Estimated by a model fitted to DFT

Q: What does ML-HSE06 give for Zr in place of one Al atom paired with a Fe atom at an interstitial site in wurtzite AlN (space group P63mc)?
A: The binding energy of the pair in charge state 0 is 0.84 eV.

Task: estimate the estimated HSE06 result for the 1NN complex of an interstitial Fe atom with Mo on the Al sublattice in theta-Al2O3 (space group C2/m).
Answer: binding energy (positive if they attract) (Fermi level at mid-gap) 0.17 eV

Task: estimate the surrogate HSE06 result for the C_Ga-Te_N complex in wurtzite GaN.
Answer: binding energy for C_Ga(+1) + Te_N(+1) + e⁻ → C_Ga–Te_N(+1) 1.56 eV

Task: estimate the estimated HSE06 result for Sb on the Si sublattice in the first coordination shell of the Ag-on-Si substitution in silicon.
Answer: charge-neutral pair binding energy 1.12 eV

Task: estimate the ML-predicted HSE06 result for the S_O substitutional defect with the B-on-Zr substitution as its nearest neighbour in HfZrO4 (space group Pc) (an ordered alloy).
Answer: binding energy of the complex formed via B_Zr(-3) + S_O(0) → B_Zr–S_O(-3) 1.49 eV

Task: estimate the surrogate HSE06 result for a Na interstitial beside Fe on the Hf site in monoclinic HfO2.
Answer: binding energy of the 0 complex 0.71 eV

Q: What does ML-predicted HSE06 give for Al on Mg's site next to Ti on Mg's site in rock-salt MgO?
A: The complex binding energy for total charge +1 is 0.07 eV.

Q: What does surrogate HSE06 give for Al on Mo's site next to Si on Mo's site in molybdenite (MoS2) (space group P63/mmc)?
A: The binding energy (attraction positive) for Al_Mo(-1) + Si_Mo(0) → Al_Mo–Si_Mo(-1) is 0.39 eV.

Q: What does surrogate HSE06 give for the Ti_Hf-Na_i complex in HfSiO4 (space group I41/amd)?
A: The binding energy of the +1 complex is 0.38 eV.

Q: What does ML-HSE06 give for Ag substituting for In with Ge on the Ga sublattice as its nearest neighbour in InGaZnO4 (space group P2/m) (an ordered alloy)?
A: The complex binding energy, Ag_In(-2) + Ge_Ga(+1) → Ag_In–Ge_Ga(-1) is 0.66 eV.

Task: estimate the surrogate HSE06 result for the Ca_Zr substitutional defect in the first coordination shell of Nb substituting for Si in ZrSiO4 (space group I41/amd).
Answer: binding energy when E_F lies at mid-gap 0.88 eV

Task: estimate the estimated HSE06 result for the 1NN complex of N at a site normally held by O with a single Be atom replacing Ti in tetragonal SrTiO3.
Answer: binding energy (positive if they attract) (Fermi level at the host's own trapped hole's level) 2.07 eV

Q: What does ML-HSE06 give for a S_O substitution paired with a Mn_i interstitial in zincite (ZnO)?
A: The pair binding energy at total charge +4 is 0.05 eV.

Q: What does ML-HSE06 give for Cd replacing a Ga atom next to a Ga atom at an interstitial site in β-Ga2O3?
A: The binding energy associated with Cd_Ga(-1) + Ga_i(+3) → Cd_Ga–Ga_i(+2) is 1.81 eV.

Task: estimate the ML-estimated HSE06 result for Li on W's site next to a vacancy of S in bulk 2H-WS2.
Answer: binding energy at E_F = the valence band's top 1.45 eV

Q: What does ML-estimated HSE06 give for Li at an interstitial site in the first coordination shell of one C atom in an interstitial position in diamond?
A: The complex binding energy, C_i(-1) + Li_i(0) → C_i–Li_i(-1) is 5.38 eV.

Task: estimate the estimated HSE06 result for the As_O-V_Si complex in alpha-quartz SiO2.
Answer: binding energy for As_O(-1) + v_Si(-2) → As_O–v_Si(-3) 4.51 eV

Task: estimate the ML-estimated HSE06 result for an interstitial Fe atom with the Zr monovacancy as its nearest neighbour in monoclinic ZrO2.
Answer: energy gain upon v_Zr(0) + Fe_i(+2) → v_Zr–Fe_i(+2) 2.81 eV

Q: What does surrogate HSE06 give for the Ru_Ge-V_Ge complex in germanium?
A: The neutral complex dissociation energy is 2.44 eV.

Q: What does surrogate HSE06 give for the F_O-Zr_La pair in hexagonal La2O3?
A: The binding energy (Fermi level at the conduction band's bottom) is 0.32 eV.

Task: estimate the surrogate HSE06 result for the Ti_Ga-Co_i pair in zinc-blende GaAs.
Answer: neutral binding energy 0.17 eV

Task: estimate the estimated HSE06 result for the 1NN complex of one Sc atom in place of a host C atom with O at an interstitial site in 4H-SiC.
Answer: fixed-charge binding energy (q = +3) 1.75 eV